Estimated by a model fitted to DFT

At the surrogate r2SCAN+rVV10 level, SrTl(110) on ThRh3(111) shows a work of separation of 2.24 J/m².

At the surrogate r2SCAN+rVV10 level, Sc(0001) bonded to antifluorite-type Li2O(110) (remark: this method failed a lab check: a work of adhesion's change between two substrates) shows a work of separation of 1.62 J/m².

At the surrogate r2SCAN+rVV10 level, CsBr(110) on Rh2O3(001) shows a work of separation of 0.86 J/m².

At the surrogate r2SCAN+rVV10 level, TiSb2(112) on Cr2AlC(0001) shows a work of separation of 3.6 J/m².

According to surrogate r2SCAN+rVV10, Fm-3m HfN(100) on Ibam Ba2ZnSb2(010) (remark: this method failed a lab check: work of separation) has a work of separation of 0.9 J/m².

At the surrogate r2SCAN+rVV10 level, HfSi2(021) on CuGaO2(01-12) (remark: this method failed a lab check: work of separation) shows a work of separation of 1.07 J/m².

At the surrogate r2SCAN+rVV10 level, Sn(100) bonded to scheelite-type CaMoO4(001) (remark: this method failed a lab check: a work of adhesion's change between two substrates) shows a work of separation of 0.33 J/m².

At the surrogate r2SCAN+rVV10 level, C2/m TaTe2(20-1) on P6/mmm YCu5(10-10) shows a work of separation of 1.61 J/m².

According to surrogate r2SCAN+rVV10, Ir3Si4(100) on VB(010) has a work of separation of 4.78 J/m².

At the surrogate r2SCAN+rVV10 level, Al(100) on Co2AlSi2(01-11) shows a work of separation of 2.88 J/m².

At the surrogate r2SCAN+rVV10 level, Aem2 Ta3S2(010) on R3m GeTe(11-20) (remark: this method failed a lab check: work of separation) shows a work of separation of 0.45 J/m².

According to surrogate r2SCAN+rVV10, AgMg(110) bonded to fluorite-type BaF2(111) (remark: this method failed a lab check: a work of adhesion's change between two substrates) has a work of separation of 0.49 J/m².

At the surrogate r2SCAN+rVV10 level, GdInO3(10-10) on PbS(100) shows a work of separation of 0.73 J/m².

At the surrogate r2SCAN+rVV10 level, Co2B(101) on BaPd(010) shows a work of separation of 1.89 J/m².

According to surrogate r2SCAN+rVV10, P-3m1 Co2AlSi2(01-11) on R-3m NaLuS2(10-14) (remark: this method failed a lab check: work of separation) has a work of separation of 0.83 J/m².

At the surrogate r2SCAN+rVV10 level, ZrNi3(0001) on Ta(111) shows a work of separation of 4.26 J/m².

According to surrogate r2SCAN+rVV10, Cmmm Nb5B6(010) on P4/mbm RbAlF4(001) (remark: this method failed a lab check: work of separation) has a work of separation of 0.16 J/m².

At the surrogate r2SCAN+rVV10 level, Fe4N(100) on Zr5Si3(10-10) shows a work of separation of 4.33 J/m².

According to surrogate r2SCAN+rVV10, Pm-3m NbIr3(100) on Pm-3m ScPd3(110) has a work of separation of 4.2 J/m².

At the surrogate r2SCAN+rVV10 level, P63/mmc Ti2AlN(0001) on R-3m CuCrO2(1-102) (remark: this method failed a lab check: work of separation) shows a work of separation of 3.93 J/m².

According to surrogate r2SCAN+rVV10, NiSb(0001) on AuSn4(001) has a work of separation of 2.78 J/m².

At the surrogate r2SCAN+rVV10 level, RbF(100) on CaHCl(001) shows a work of separation of 0.19 J/m².

At the surrogate r2SCAN+rVV10 level, Fe3Al2Si4(010) on InBi(102) shows a work of separation of 1.75 J/m².

According to surrogate r2SCAN+rVV10, Al(100) on Cu2ZnSnSe4(100) (remark: this method failed a lab check: work of separation) has a work of separation of 1.38 J/m².